Machine-learning estimates for real and hypothetical materials (not first-principles results).

compound, symmetry, method, mean electron mass [electron masses]
NaAg₃Ti₂Se₆, "P31m, no. 157", ML-r2SCAN+rVV10, 1.76
Rb₂SrZnF₆, "Fm3̄m, no. 225", ML-r2SCAN meta-GGA, 0.50
Ba₂YScO₅, "Cmc2₁, no. 36", ML-r2SCAN meta-GGA, 0.73
PuOI, "P4/nmm, no. 129", ML-r2SCAN meta-GGA, 6.5
AlTe, "I4/mcm, no. 140", ML-HSE06 + SOC, 0.33
Ga₂TeS₅, "P1, no. 1", "ML-r2SCAN+rVV10, without spin-orbit coupling, over all directions", 0.85
Ba(OH)Cl, Pnma, "ML-r2SCAN, without spin-orbit coupling, over all directions", 0.46
NiPO4, P21/c, ML-r2SCAN+U, 11.0
K₃V₄O₈(PtO₃)₂Cl, "Pnnm, no. 58", ML-r2SCAN+U, 5.9
PtSnO4(CO2), P21, ML-r2SCAN+rVV10, 0.94
Ca₇Al₂Zn₂Sb₈, "Pnnm, no. 58", ML-r2SCAN+rVV10, 0.31
YCu₇O₁₂, "Im3̄, no. 204", ML-r2SCAN meta-GGA, 1.79
Ga₂AlP₃HCl, "C2/m, no. 12", ML-r2SCAN+rVV10, 0.45
Rb₂TiBr₆, "Fm3̄m, no. 225", ML-r2SCAN+rVV10, 2.48
NdBO₃, "Pnma, no. 62", "ML-r2SCAN+U, without spin-orbit coupling, over all directions", 1.67
LiBiSe₂, "R3̄, no. 148", ML-r2SCAN meta-GGA, 0.30
SrScAlO4, Imma, ML-r2SCAN meta-GGA, 0.81
CaLa2CrO6, P-1, ML-r2SCAN meta-GGA, 5.4
Fr₂BePo₂, "C2/m, no. 12", ML-r2SCAN+rVV10, 0.237
Ga2SeS, P63mc, ML-r2SCAN meta-GGA, 0.46
NpIn10CN2Cl8F7, Cmcm, ML-r2SCAN+rVV10, 1.30
LiClO₄, "I4₁/a, no. 88", ML-r2SCAN meta-GGA, 0.77
MnAsO₄, "Pnma, no. 62", ML-r2SCAN+U, 1.83
LiSnF₃, "Pm3̄m, no. 221", ML-r2SCAN+rVV10, 0.53
Si2H6AlF4Br5, Fdd2, ML-r2SCAN+rVV10, 0.99
BaPtSc2O6, R3, ML-r2SCAN meta-GGA, 2.33
BaGe(NO₄)₂, "C2/m, no. 12", ML-r2SCAN meta-GGA, 1.88
ZnTe₂O₅, "Pbcn, no. 60", ML-r2SCAN+U, 1.01
BaLa₂Se₄, "Pnma, no. 62", ML-r2SCAN+rVV10, 0.61
La4TeH4SeO2, P-1, ML-r2SCAN meta-GGA, 1.27
ZnGe₈S, "Imm2, no. 44", ML-r2SCAN+rVV10, 0.132
TbOS, "C2/m, no. 12", ML-r2SCAN meta-GGA, 0.91